These calculated values have been blurred a little, so none is exact

## monoclinic ZrO2 (P21/c), complex of substitutional C on the O sublattice and Nb on the Zr site
approximate HSE06 results
energy released by the reaction C_O(-2) + Nb_Zr(+1) → C_O–Nb_Zr(-1): 0.91 eV

## beta-Ga2O3 (C2/m), Si_Ga-O_i complex
approximate HSE06 results
pair binding energy (Si_Ga(+1) + O_i(0) → Si_Ga–O_i(+1)): -0.41 eV

## hafnon, HfSiO4, F_O-N_O complex
approximate HSE06 results
binding energy (positive if they attract) (F_O(+1) + N_O(0) → F_O–N_O(+1)): -0.01 eV

## wurtzite BeO, Be vacancy
approximate HSE06 results
0/-1 level, VBM-referenced: 1.7 eV

## Al2O3 (R-3c), mobile interstitial Au carrying total charge -1, corundum
approximate r2SCAN results
remark: In r2SCAN a form with the displaced host atom further from the guest, or the host further rearranged, lies up to 0.1 eV below the lowest compact form
kinetic barrier to long-range diffusion (in all three dimensions): 1.11 eV

## h-BN, N on B's site next to interstitial H
approximate HSE06 results
transition level above valence band (+1/0): 2.4 eV

## quartz-type GeO2, first-neighbour pair formed by the H interstitial and a single Y atom replacing Ge
approximate HSE06 results
remark: Y_Ge can rearrange into a lower defect
binding energy (positive if they attract) (between neutral defects): 4.69 eV

## monoclinic HfO2 (P21/c), F atom occupying an O site beside Ba replacing a Hf atom
approximate HSE06 results
remark: the host may rearrange around Ba_Hf–F_O(+1); the host may rearrange around Ba_Hf(0)
reaction energy gain for Ba_Hf(0) + F_O(+1) → Ba_Hf–F_O(+1): 1.07 eV